Machine-learning estimates, not calculations

1. monoclinic HfO2 (P21/c), Ba on Hf's site next to Si on O's site: ML-estimated HSE06 hybrid DFT binding energy of the complex for Ba_{Hf} (q = -2) + Si_{O} (q = +2) -> (Ba_{Hf}–Si_{O}) (q = 0) (energy released on pairing) 2.58 eV
2. GaAs (gallium arsenide), C atom occupying an As lattice site paired with a Cl interstitial defect: ML-predicted HSE06 hybrid DFT binding energy of the complex for C_{As} (q = -1) + Cl_{i} (q = -1) -> (C_{As}–Cl_{i}) (q = -2) (energy released on pairing) -0.02 eV
3. Si (silicon), substitutional Ga atom paired with a substitutional Pd atom: ML-predicted HSE06 hybrid DFT (remark: shallow levels aren't counted) transition level ε(-/0) measured from the VBM 0.78 eV
4. TiO2 (titanium dioxide) (P42/mnm), V_{O}-mediated Se_{O} diffusion, rutile, 2+ charge state: surrogate r2SCAN meta-GGA migration barrier 1.81 eV
5. monoclinic ZrO2 (P21/c), Al on Zr's site next to B on Zr's site: surrogate HSE06 hybrid DFT (remark: shallow levels aren't counted) transition level ε(+/2+) measured from the VBM 0.66 eV
6. quartz (silica) (P3221), Ga atom occupying a Si lattice site paired with a Se atom occupying an O lattice site: surrogate HSE06 hybrid DFT binding energy of the complex for Ga_{Si} (q = +1) + Se_{O} (q = +2) -> (Ga_{Si}–Se_{O}) (q = +3) (energy released on pairing) 4.37 eV
7. ZnO (P63mc), N migration by the interstitial mechanism, wurtzite, charge 0: surrogate r2SCAN meta-GGA migration barrier 1.7 eV
8. HfZrO4 (Pc), Mg on Hf's site next to Zn on Zr's site, an ordered alloy: ML-estimated HSE06 hybrid DFT (remark: shallow levels aren't counted) transition level ε(2-/-) measured from the VBM 1.38 eV